Properties predicted by machine learning

With ML-r²SCAN+rVV10, we obtain for amorphous Ti0.39Si0.32Nb0.29O2.15 (remark: a learned potential made the glass) a density of 3.44 g/cm3.
Calculations on a P4/mmm FePd(100)/F-43m ZnTe(111)B Schottky contact, coincidence cell 2 with ML-r²SCAN+rVV10 with HSE06 band edges (remark: this method failed a lab check) yield an electron barrier height of 1.33 eV.
Calculations on I on S's site in BS2 (P21/c) with ML-hybrid DFT (HSE06) (remark: further charges may be stable) yield a (0/-) CTL above the VBM of 1.81 eV.
Calculations on a Bi3Zr gate on a-ZrO2 with ML-DFT (r2SCAN) (remark: a learned potential made the glass) yield an unrelaxed W_sep of 1.06 J/m^2.